Within ML-DFT (r2SCAN), Ni3IrGe2 in Cmcm (remark: without LO-TO splitting) is found to have an ω_max(Γ) of 303 cm-1.